The following values are all machine-learning estimates of the named functional's results, rather than calculations or measurements. Some random noise has been added.

Our ML-predicted r2SCAN+rVV10 estimate of the relaxed work of separation (impurity left on the energetically preferred surface) for the W(110)/CaZrO3(001) (orthorhombic perovskite structure) junction incorporating F at 0.25 monolayer coverage (remark: this method failed a lab check: a work of adhesion's change between two substrates) is 2.3 J/m².
With exchange and correlation described by ML-predicted r2SCAN+rVV10, the film-substrate work of separation (including relaxation, with the impurity remaining on the surface where it is more stable) for an overlayer of Ni(001) on CaF2(111) (fluorite structure) with S impurities at 2.2e14 cm⁻² at the buried interface (remark: this method failed a lab check: a work of adhesion's change between two substrates) is about 0.4 J/m2.
The relaxed film-substrate work of separation that ML-predicted r2SCAN assigns to the Li(110)/ZrN(001) (rock salt structure) stack with B at 4.8 atoms per nm² between the layers (remark: not checked against measurements) is about 1.6 J/m2.
This section concerns the Ir(001)/RuO2(110) (rutile structure) junction incorporating a sheet density of 7.7e14 C atoms per cm² (remark: this method has passed no lab check, and failed one on pairs that react), whose relaxed separation energy per unit area in ML-predicted r2SCAN+rVV10 is 2.2 J/m².
What does ML-predicted r2SCAN+rVV10 give for the work of separation after relaxation of the Cu(111)/aluminium diboride-type MgB2(10-11) boundary decorated with 13.3 B atoms per square nanometre (remark: this method has passed no lab check, and failed one on pairs that react)? 2.5 J/m².
In ML-predicted r2SCAN, the relaxed film-substrate work of separation associated with Pb(001) deposited over 11.5 N atoms per square nanometre on TiO2-ended cubic perovskite-type SrTiO3(001) (remark: not checked against measurements) is 0.0 J/m2.
For the Cu(111)-on-MnP-type NiGe(210) interface carrying C at a coverage of 0.11 ML (remark: this method has passed no lab check, and failed one on pairs that react), the work of adhesion (energy per area to part the interface into relaxed surfaces, leaving the impurity where the energy is lower) expected from ML-predicted r2SCAN+rVV10 is 2.50 J/m2.
The ML-predicted r2SCAN+rVV10 prediction for the work of separation of an overlayer of Sn(100) on β-YF3-type YF3(010) with P at a coverage of 1.17 ML at the buried interface (remark: this method failed a lab check: a work of adhesion's change between two substrates) is 0.4 J/m².
The table lists the ML-predicted r2SCAN+rVV10 relaxed separation energy per unit area for Ta(110)/scheelite-type LiYF4(101) with H at a dose of 6.6e14 cm^-2 between film and substrate (remark: this method failed a lab check: a work of adhesion's change between two substrates) as 0.58 J/m2.
